Machine-learning estimates for known or invented materials (not first-principles results):

ML-r2SCAN meta-GGA predicts that manganese monosilicide [#194] has a formation energy per atom of -0.20 eV atom⁻¹.
ML-r²SCAN+rVV10 gives R-3m RbHoSe2(10-14) with a F-43m GaN(110) overlayer (remark: this method failed a lab check) a work of separation of 0.87 J m⁻².